# Estimates from a network trained on simulations for possibly hypothetical materials (not calculations)

a-K-Hf-Si-O (cation ratio K:Hf:Si = 40:37:23)
functional: ML-DFT-r2SCAN
remark: a learned potential made the glass
static dielectric constant: 9.8

amorphous phosphorus-selenium (56 at.% P and 44 at.% Se)
functional: ML-DFT-r2SCAN
remark: a learned potential made the glass
static dielectric constant: 9.7

amorphous Nb50B30Si20 oxide
functional: ML-DFT-r2SCAN
remark: a learned potential made the glass
static dielectric constant: 10.8

amorphous B39Te37Si13O11 at 2.915 g/cm³
functional: ML-DFT-r2SCAN
remark: a learned potential made the glass
static dielectric constant: 16.7

amorphous Ti45La41Ta14 oxide
functional: ML-DFT-r2SCAN
remark: a learned potential made the glass
static dielectric constant: 24.6

a-Al₃₂.₉Y₇.₇O₅₆.₄N₃
functional: ML-DFT-r2SCAN
remark: a learned potential made the glass
static dielectric constant: 10.5

a-Nb-Ba-O (cation ratio Nb:Ba = 73:27)
functional: ML-DFT-r2SCAN
remark: a learned potential made the glass
static dielectric constant: 18.7

a-Al-Si-Ti-O (cation ratio Al:Si:Ti = 58:23:19)
functional: ML-DFT-r2SCAN
remark: a learned potential made the glass
static dielectric constant: 9.1

a-B₂₈.₇Ba₁₅.₅O₅₀.₂N₅.₆
functional: ML-DFT-r2SCAN
remark: a learned potential made the glass
static dielectric constant: 9.2

amorphous Al43Si42Y15 oxynitride with 11% N
functional: ML-DFT-r2SCAN
remark: a learned potential made the glass
static dielectric constant: 8.3

amorphous Sn77Ga12W11 oxide
functional: ML-DFT-r2SCAN
remark: a learned potential made the glass
static dielectric constant: 14.3

a-Nb-Zr-Si-O (cation ratio Nb:Zr:Si = 50:38:12)
functional: ML-DFT-r2SCAN
remark: a learned potential made the glass
static dielectric constant: 19.4

a-Ti-Al-Zr-O (cation ratio Ti:Al:Zr = 40:37:23)
functional: ML-DFT-r2SCAN
remark: a learned potential made the glass
static dielectric constant: 19.3

amorphous Fe54Ti46 oxide
functional: ML-DFT-r2SCAN
remark: a learned potential made the glass
static dielectric constant: 22.8

amorphous W-doped TiO₂ (8 cation % W)
functional: ML-DFT-r2SCAN
remark: a learned potential made the glass
static dielectric constant: 30.2

amorphous Ti43Bi39Ga15Ta3 oxide
functional: ML-DFT-r2SCAN
remark: a learned potential made the glass
static dielectric constant: 26.5

amorphous Zn/Ge-doped In₂O₃ (7 cation % Zn and 2 cation % Ge)
functional: ML-DFT-r2SCAN
remark: a learned potential made the glass
static dielectric constant: 15.8

amorphous Ge41Sb23Te19Se17
functional: ML-DFT-r2SCAN
remark: a learned potential made the glass
static dielectric constant: 30.2

amorphous N61Ti20Ge12Hf7 oxide
functional: ML-DFT-r2SCAN
remark: a learned potential made the glass
static dielectric constant: 10.2

a-Si-Zr-Al-O (cation ratio Si:Zr:Al = 59:23:18)
functional: ML-DFT-r2SCAN
remark: a learned potential made the glass
static dielectric constant: 6.85

a-Sn-Zn-W-O (cation ratio Sn:Zn:W = 49:39:12)
functional: ML-DFT-r2SCAN
remark: a learned potential made the glass
static dielectric constant: 15.0

a-Lu-Y-Si-O (cation ratio Lu:Y:Si = 54:30:16)
functional: ML-DFT-r2SCAN
remark: a learned potential made the glass
static dielectric constant: 14.6

a-Ta₂₇.₂Al₄.₄O₅₆.₁N₁₂.₃
functional: ML-DFT-r2SCAN
remark: a learned potential made the glass
static dielectric constant: 19.3

amorphous bismuth-tellurium-selenium (26 at.% Bi, 27 at.% Te and 47 at.% Se)
functional: ML-DFT-r2SCAN
remark: a learned potential made the glass
static dielectric constant: 30.3